# Output of a DFT surrogate for materials that may not exist (not simulated directly)

Crystal & Symmetry & Theory & Estimated energy band gap [eV] \\
\hline
TlNi2GeO3(AsO4) & R-3 & ML-r2SCAN+U & 3.38 \\
Hf4ZrSnC2 & Pmmm & ML-r²SCAN & 0.00 \\
La3NiAl3P2 & P-62m & ML-r²SCAN & 0.00 \\
ordered Ba1.5Sr0.5CaSb2 & Cm & ML-r2SCAN+rVV10 & 1.19 \\
Ba6In2NF & Fm-3m & ML-r2SCAN+rVV10 & 0.00 \\
Ti4B3Rh3W10 & P4/m & ML-PBEsol & 0.00 \\
TiNb2B4 & Immm & ML-r²SCAN & 0.00 \\
Ti6Ru5OsP6 & Amm2 & ML-r2SCAN+rVV10 & 0.00 \\